Surrogate-model predictions

At the ML-estimated HSE06 hybrid DFT level, Hf on Zn's site next to interstitial K in zinc-blende ZnS (space group F-43m) (remark: shallow levels aren't counted) shows an ε(+3/+1) − E_v of 1.94 eV. According to estimated HSE06 hybrid DFT, the phosphorus-nitrogen pair (P_Ga–Nᵢ) in wurtzite GaN (remark: shallow levels aren't counted) has an ε(+2/+1) − E_v of 0.87 eV. According to estimated HSE06 hybrid DFT, the titanium-nitrogen pair (Ti_Ga–Nᵢ) in zinc-blende GaAs (space group F4̄3m, No. 216) (remark: shallow levels aren't counted) has an ε(0/−1) − E_v of 1.19 eV. According to estimated HSE06 hybrid DFT, the beryllium-iron pair (Beᵢ–Feᵢ) in monoclinic Ga₂O₃ (remark: shallow levels aren't counted) has an ε(+2/0) − E_v of 4.06 eV.